Rough figures, taken from calculations and perturbed at random

{"formula": "wurtzite GaN", "case": "nearest-neighbour configuration of Ge substituting for Ga and substitutional As on the N site", "xc": "approximate HSE06", "energy lowering upon pairing, As_N(0) + Ge_Ga(+1) → As_N–Ge_Ga(+1) [eV]": -0.21}
{"formula": "polar orthorhombic HfO2", "case": "single H interstitial directly beside substitutional Ta on the Hf site", "xc": "approximate HSE06", "binding energy for all-neutral constituents [eV]": 2.21}
{"formula": "3C-SiC", "case": "B on Si's site next to a vacancy of Si", "xc": "approximate HSE06", "remark": "B_Si–v_Si can rearrange into a lower defect; v_Si can rearrange into a lower defect", "fixed-charge binding energy (q = -2) [eV]": -0.15}
{"formula": "monoclinic ZrO2", "case": "Al at a site normally held by Zr immediately neighbouring the Al_Zr substitutional defect", "xc": "approximate HSE06", "binding energy (attraction positive) for Al_Zr(0) + Al_Zr(0) → Al_Zr–Al_Zr(0) [eV]": 2}
{"formula": "HfZrO4", "sg": "Pc", "case": "Ta_Hf-V_Zr pair, an ordered alloy", "xc": "approximate HSE06", "remark": "Ta_Hf–v_Zr can rearrange into a lower defect; v_Zr can rearrange into a lower defect", "energy released by the reaction Ta_Hf(0) + v_Zr(-4) → Ta_Hf–v_Zr(-4) [eV]": 0.2}
{"formula": "c-Si", "case": "N on Si's site next to Sn on Si's site", "xc": "approximate HSE06", "energy released by the reaction N_Si(+1) + Sn_Si(0) → N_Si–Sn_Si(+1) [eV]": 0.56}
{"formula": "β-Ga2O3", "sg": "C2/m", "case": "C on O's site next to Li on Ga's site", "xc": "approximate HSE06", "remark": "C_O–Li_Ga(+4) has rearranged away from the named sites", "binding energy (positive if they attract) (Fermi level at mid-gap) [eV]": 6.16}
{"formula": "InGaZnO4", "sg": "P2/m", "case": "substitutional Ga on the Zn site directly beside an extra O atom between lattice sites, an ordered alloy", "xc": "approximate HSE06", "binding energy for all-neutral constituents [eV]": 0.1}